Estimates, from a fitted model

For each compound: ML-estimated melting point [K]; ML-estimated atomic volume [Å^3]
Cs3CuI3Cl2 700 40.8
MoV9Au 1700 14.22
LaPd2O2 1800 14.92
CeGaO3 2000 11.80
CoCl3 520 21.5
BaDy2Se4 1800 28.4
ZnNi2S3 1300 15.96
CuGe2S5 910 21.6
Ag9Sb4 890 20.1
Ca2Cu0.92Ni0.08 780 30.0
HfAu [Pm-3m, cubic] 2100 19.10
Li4CoO3 1500 9.62
CuNi2 1400 11.16
CeSn2 [Fd-3m, cubic] 1500 27.7
Cu2S3 890 17.37
Rb2CeCl6 760 30.8
InSe3 820 27.2
LaFePb5 890 27.2
NaB2 1700 11.65
Cs0.22Rb1.78 330 92.7
CeNi2Sn 1500 18.32
Rb3HgAuI4Cl4 650 35.4
Cd0.64Zn0.36O 1600 12.80
AlRu3 [P63/mmc] 2100 13.74